Estimated by a model fitted to DFT

| Compound | Symmetry | System | Theory | Result |
|---|---|---|---|---|
| GaN | P63mc | I migration by the vacancy mechanism, wurtzite, on N's site, paired with a vacancy of N, charge -1 | ML-estimated HSE06 | migration enthalpy 4.56 eV |
| bixbyite In2O3 | - | +1 state of Ni_int | ML-predicted HSE06 | rate-limiting migration barrier 0.63 eV |
| Sc2O3 | Ia-3 | B migration by the interstitial mechanism, bixbyite, charge -1 | ML-predicted r2SCAN | migration barrier 1.79 eV |
| rock-salt TiN | - | N-site Al with an adjacent N vacancy | ML-estimated r2SCAN | rate-limiting migration barrier 4.5 eV |
| YOF | R-3m | diffusing Mn interstitials with charge 0, rhombohedral | ML-r2SCAN | migration enthalpy 1.74 eV |
| SnO2 | - | interstitial Ti atoms carrying total charge +1, rutile | ML-r2SCAN | migration enthalpy 0.87 eV |
| ZrSiO4 | - | diffusing La interstitials [+3], zircon-type | surrogate r2SCAN | migration energy 1.58 eV |
| GaP | F-43m | interstitial S atom in the 0 charge state, zinc-blende | ML-estimated r2SCAN | migration enthalpy 0.93 eV |
| zinc-blende AlAs | - | mobile interstitial S [+2] | surrogate r2SCAN | long-range migration barrier 1.3 eV |
| GeO2 | P3121 | As migration by the interstitial mechanism, α-quartz, charge +1 | ML-predicted r2SCAN | migration energy 0.96 eV |
| ZrO2 | - | N_int carrying total charge +5, monoclinic | ML-predicted r2SCAN | migration barrier 1.59 eV |
| hafnon, HfSiO4 | - | interstitially diffusing Br in charge state +3 | surrogate r2SCAN | migration energy 1.08 eV |
| SiC | - | interstitial N atom, q = +2, 4H | estimated r2SCAN | migration barrier 2.24 eV |
| AlN | P63mc | -1 state of substitutional Re on the Al sublattice diffusing with a Al vacancy, wurtzite | estimated r2SCAN | diffusion barrier 3.36 eV |
| garnet Y3Al5O12 | - | diffusing Ta interstitials [+5] | ML-predicted r2SCAN | migration energy 1.79 eV |
| GaAs | F-43m | Fe migration by the vacancy mechanism, zinc-blende, on Ga's site, paired with a vacancy of Ga, charge -5 | estimated r2SCAN | migration barrier 1.89 eV |
| bulk 2H-WSe2 | - | +3 state of As in interstitial configuration | ML-estimated r2SCAN | energy barrier for diffusion (excluding formation) 1.45 eV |
| Y2O3 | Ia-3 | vacancy-mediated As_O (V_O partner), q = +1, bixbyite | ML-estimated r2SCAN | activation energy for migration 2.22 eV |
| hexagonal La2O3 | - | mobile interstitial Cl carrying total charge +1 | ML-HSE06 | diffusion barrier 1.31 eV |
| ZnSe | - | interstitially diffusing Fe with charge +1, zinc-blende | ML-predicted HSE06 | kinetic barrier to long-range diffusion 0.39 eV |
| Al | Fm-3m | F_Al-V_Al pair, fcc | ML-predicted r2SCAN | rate-limiting migration barrier 0.91 eV |
| zinc-blende CdTe | - | +2 state of the Be interstitial | ML-estimated r2SCAN | diffusion barrier 0.67 eV |
| BeO | P63mc | N on the O site paired with a O vacancy in the 0 charge state, wurtzite | estimated r2SCAN | long-range migration barrier 3.98 eV |
| ZnO | P63mc | N migration by the interstitial mechanism, wurtzite, charge -1 | estimated HSE06 | long-range migration barrier 1.87 eV |
| Ga2O3 | - | Zn on interstitial sites with charge 0, β-phase | surrogate r2SCAN | kinetic barrier to long-range diffusion 0.43 eV |
| α-Al2O3 | - | +3 state of P on O moving with a neighbouring V_O | ML-predicted HSE06 | kinetic barrier to long-range diffusion 2.79 eV |
| BAs | - | Si(i)^0, zinc-blende | ML-r2SCAN | long-range migration barrier 1.33 eV |
| LiTaO3 | R3c | interstitial Al atom in charge state +1, rhombohedral | ML-predicted r2SCAN | long-range migration barrier 1.52 eV |
| HfO2 | - | +1 state of the interstitial N atom, monoclinic | surrogate r2SCAN | migration barrier 2.44 eV |
| Si2N2O | Cmc21 | Te on the N site paired with a N vacancy in the +2 charge state, orthorhombic | surrogate r2SCAN | long-range migration barrier 4.4 eV |
| crystalline InGaZnO4, with Ga and Zn ordered in rows | - | Pt interstitial in charge state +1 | ML-estimated r2SCAN | migration energy 1.08 eV |
| C | Fd-3m | Te substituting C and migrating via a C vacancy in the +2 charge state, diamond-cubic | ML-predicted HSE06 | migration enthalpy 11.47 eV |